Estimates for ideal, clean interfaces

Crystal & Functional & Remark & Work of separation [J/m²] \\
\hline
MoC (11-20) (P-6m2)/YPO4 (110) (I4_1/amd) stack & surrogate r²SCAN+rVV10 & this method failed a lab check: work of separation & 1.8 \\
Al (111) (Fm-3m)/Ti2O3 (0001) (R-3c) stack & surrogate r²SCAN+rVV10 & - & 1.8 \\
I4/mmm ZrH2(112) on P-6m2 InSe(0001) & surrogate r²SCAN+rVV10 & this method failed a lab check: work of separation & 1 \\
I41md NbAs(001) on I4/m Nb4N5(100) & surrogate r²SCAN+rVV10 & - & 3.3 \\
BaAg5 (0001) (P6/mmm)/RbBr (100) (Fm-3m) stack & surrogate r²SCAN+rVV10 & this method failed a lab check: work of separation & 0.4 \\
Pm-3m MgPd(110) on Fm-3m ScB12(110) & surrogate r²SCAN+rVV10 & - & 3.1 \\
R-3m Sb(0001) on P63/mmc Ti3Al(0001) & surrogate r²SCAN+rVV10 & - & 1.8 \\
Cmcm Gd3NbO7(100) on P21/m HfSe3(001) & surrogate r²SCAN+rVV10 & - & 0.8 \\